Values estimated by a neural network for possibly hypothetical materials.

[ML-r²SCAN] ScNiIn (space group No. 189): E-modulus = 100 GPa
[ML-r²SCAN+U] CoTi11O24 (space group No. 21): E-modulus = 175 GPa
[ML-r²SCAN+U] Cu7Cr8VO32 (space group No. 2): E-modulus = 88 GPa
[ML-r²SCAN] Ge3Fe2O9 (space group R-3c): E-modulus = 255 GPa
[ML-r²SCAN] NiNb2O6 (nickel niobate) (space group No. 14): E-modulus = 193 GPa
[ML-r²SCAN+rVV10] Sr4Y3CoO4 (space group No. 164): E-modulus = 87 GPa
[ML-r²SCAN] Nb5ZnAs2 (space group No. 140): E-modulus = 262 GPa
[ML-r²SCAN+rVV10] HgCd2Te2S (space group No. 36): E-modulus = 37.4 GPa
[ML-r²SCAN] ScPdBiGa (space group R3m): E-modulus = 54 GPa
[ML-r²SCAN] RuOs3Ge4 (space group No. 229): E-modulus = 242 GPa
[ML-r²SCAN] CsKAgSb (space group No. 11): E-modulus = 19.3 GPa
[ML-r²SCAN] Ir4GaGe3 (space group No. 6): E-modulus = 174 GPa
[ML-r²SCAN] Nb2CuIr (space group I4/mmm): E-modulus = 208 GPa
[ML-r²SCAN] V2Ga2Mo2RhWAu10 (space group No. 5): E-modulus = 112 GPa
[ML-r²SCAN] CrFeGaNb (space group P-3m1): E-modulus = 180 GPa
[ML-r²SCAN] SiAgGeP3 (space group No. 156): E-modulus = 91 GPa
[ML-GGA-PBEsol] Sc3HfP4 (space group No. 194): E-modulus = 186 GPa
[ML-r²SCAN] AlF3 (space group I4132): E-modulus = 125 GPa
[ML-r²SCAN] Li5PaNiSn4O15 (space group No. 2): E-modulus = 167 GPa
[ML-r²SCAN] Tb2CuTi4O12 (space group P-1): E-modulus = 164 GPa
[ML-r²SCAN] Ca2Fe2TaN5 (space group P-421m): E-modulus = 119 GPa
[ML-r²SCAN] Sc6SnSe2As3 (space group C2/m): E-modulus = 129 GPa
[ML-r²SCAN+U] Sc2FeTlO4 (space group No. 13): E-modulus = 129 GPa
[ML-r²SCAN] TaCr5Ga2 (space group No. 115): E-modulus = 235 GPa